Learned estimates of DFT results for known or invented materials (not calculations)

| crystal | symmetry | theory | result |
|---|---|---|---|
| Rh7InGa2 | I4/mmm | ML-r²SCAN | Debye temperature 349 K |
| R-3m Bi4Se3(0001) on P21/m Ta2Se3(10-1), fit 2 | - | ML-r2SCAN+rVV10 | work function difference (film minus the substrate) -0.1 eV |
| GdNi$_3$(OH)$_6$Cl$_3$ | P$\bar{3}$m1 | ML-r²SCAN | hole density-of-states effective mass 7 m_e |
| Ba$_5$GeSi$_2$ | I4/mcm | ML-r²SCAN | 11 component of the elastic stiffness tensor in Voigt notation 50 GPa |
| Pt$_2$VO(As$_2$O$_7$) | P2$_1$/c | ML-r2SCAN+U and HSE06 | strongest IR peak position 709 cm^-1 |
| Hf3TiGa20Os4 | C2/c | ML-r²SCAN | ε″ (interband, 1.5 eV) 26 |
| V$_3$O$_4$ | C2/m | ML-r²SCAN | 12 component of the elastic stiffness tensor in Voigt notation 122 GPa |
| Mg$_5$ZnGa$_4$ | P4/mmm | ML-r²SCAN | reflectance at 633 nm 91 % |
| Sr$_2$Mn$_6$Fe$_3$Co$_3$P$_9$ | I4/mmm | ML-r²SCAN | ε″ (interband, 5 eV) 8.3 |
| Ca$_2$BeP$_2$ | Cmc2$_1$ | ML-r²SCAN | Debye temperature 500 K |
| Sr$_2$Ag$_4$Zn$_3$In | P$\bar{4}$m2 | ML-r²SCAN | volume 23 Å³ per atom |
| Ca$_4$Y$_6$S$_{13}$ | Amm2 | ML-r²SCAN | total IR intensity 12363 km/mol |
| interface of Al$_{0.25}$Ga$_{0.75}$As$_{0.375}$Sb$_{0.625}$ with In$_{0.75}$Al$_{0.25}$As$_{0.25}$P$_{0.75}$ grown on InP(001) | - | ML-HSE06 + SOC | estimated E$_g$(second layer) 1.6 eV |
| CaCuAgAu$_9$ | Pm | ML-r²SCAN | reflectance at 633 nm 75 % |
| Ti4MnGa12 | Im-3m | ML-r²SCAN | spin polarization at the Fermi level -19 % |
| KAg9Ir2F24 | P1 | ML-r²SCAN | longitudinal sound velocity 3.0 km/s |